Rough figures, taken from calculations and perturbed at random

approximate HSE06 hybrid DFT gives a defect pair of interstitial C and Si-site vanadium in 4H-silicon carbide a binding energy of the complex (vanadium(Si)^0 + C(i)^0 ⇌ (vanadium(Si)–C(i))^0, positive = bound) of 2.21 eV.
approximate HSE06 gives Si replacing a Hf atom paired with a Ta_Hf substitution in polar orthorhombic HfO2 (remark: some electrons of Si_Hf–Ta_Hf(-6) may be the host's own; Si_Hf–Ta_Hf(-6) may not be converged; the host may rearrange around Si_Hf–Ta_Hf(-6); some electrons of Ta_Hf(-4) may be the host's own) a pair binding energy at total charge -6 of -0.44 eV.